Surrogate-model predictions

Task: estimate the surrogate r2SCAN+rVV10 result for GaSe(0001) [P63/mmc] with a hexagonal TaSi2(0001) overlayer (remark: this method failed a lab check: work of separation).
Answer: work of separation 0.6 J m-2

Q: What does surrogate r2SCAN+rVV10 give for K(110) on RuB2(210) (ruthenium diboride structure) (remark: this method has passed no lab check, and failed one on pairs that react)?
A: The work of separation is 1.4 J m-2.

Task: estimate the surrogate r2SCAN+rVV10 result for orthorhombic Ir2Si(100) with a hexagonal Ru(10-11) overlayer.
Answer: work of separation 4.9 J m-2

Q: What does surrogate r2SCAN+rVV10 give for cubic TbHg(110) with a hexagonal AlB2(10-12) overlayer?
A: The work of separation is 2.6 J m-2.

Task: estimate the surrogate r2SCAN+rVV10 result for I-42d AgAlS2(101) on I4/mmm Bi2O2Te(103).
Answer: work of separation 0.8 J m-2

Task: estimate the surrogate r2SCAN+rVV10 result for F-43m TmNiSb(110) on Pnma BaCu2S2(100).
Answer: work of separation 1.9 J m-2

Task: estimate the surrogate r2SCAN+rVV10 result for rhombohedral Ni3C(11-23) with a hexagonal Pt2Ge(10-10) overlayer.
Answer: work of separation 3.6 J m-2

Q: What does surrogate r2SCAN+rVV10 give for cubic Cs2SnCl6(111) with a trigonal PtSe2(0001) overlayer (remark: this method failed a lab check: work of separation)?
A: The work of separation is 0.3 J m-2.

Q: What does surrogate r2SCAN+rVV10 give for hexagonal YGa2(0001) with a CsCl-type TiTc(111) overlayer?
A: The work of separation is 4.6 J m-2.

Task: estimate the surrogate r2SCAN+rVV10 result for Fm-3m Na2Se(110) on I-42d CuAlSe2(110).
Answer: work of separation 0.6 J m-2

Q: What does surrogate r2SCAN+rVV10 give for Pbam Ru5Si3(010) on Pm-3m K3OI(100) (remark: this method failed a lab check: work of separation)?
A: The work of separation is 1.5 J m-2.

Task: estimate the surrogate r2SCAN+rVV10 result for Im-3m V(110) on Cmce Ga(100).
Answer: work of separation 3.5 J m-2

Task: estimate the surrogate r2SCAN+rVV10 result for tetragonal CoSn2(101) with a cubic YPt3(100) overlayer.
Answer: work of separation 3.2 J m-2

Q: What does surrogate r2SCAN+rVV10 give for cubic SiC2N4(110) with a cubic CeO2(110) overlayer?
A: The work of separation is 0.6 J m-2.

Q: What does surrogate r2SCAN+rVV10 give for Pb(001) in contact with C(111) (diamond type) (remark: this method failed its lab check)?
A: The work of separation is 0.5 J m-2.

Task: estimate the surrogate r2SCAN+rVV10 result for palmierite-type Ba3V2O8(0001) with a tetragonal Ti3Ge(101) overlayer (remark: this method failed a lab check: work of separation).
Answer: work of separation 1.3 J m-2

Task: estimate the surrogate r2SCAN+rVV10 result for I4/mmm ZrH2(112) on Fm-3m Ac(110).
Answer: work of separation 1.5 J m-2

Q: What does surrogate r2SCAN+rVV10 give for cubic CoSi2(110) with a cubic Laves phase YRh2(110) overlayer?
A: The work of separation is 4.2 J m-2.

Task: estimate the surrogate r2SCAN+rVV10 result for hexagonal Ru(10-11) with a hexagonal NbSi2(0001) overlayer.
Answer: work of separation 5.5 J m-2

Task: estimate the surrogate r2SCAN+rVV10 result for Pt3Sn(111) in contact with fluorite-type CdF2(111) (remark: this method failed a lab check: a work of adhesion's change between two substrates).
Answer: work of separation 0.7 J m-2

Task: estimate the surrogate r2SCAN+rVV10 result for orthorhombic CrB(111) with a hexagonal C(0001) overlayer.
Answer: work of separation 0.2 J m-2

Q: What does surrogate r2SCAN+rVV10 give for P63/mmc AgCoO2(0001) on P42/mnm MnF2(101)?
A: The work of separation is 0.8 J m-2.

Q: What does surrogate r2SCAN+rVV10 give for cubic GaN(110) with a tetragonal MoSi2(110) overlayer (remark: this method failed a lab check: work of separation)?
A: The work of separation is 2.2 J m-2.

Q: What does surrogate r2SCAN+rVV10 give for orthorhombic Ge2ON2(110) with a face-centered cubic Au(110) overlayer (remark: this method failed a lab check: work of separation)?
A: The work of separation is 1.3 J m-2.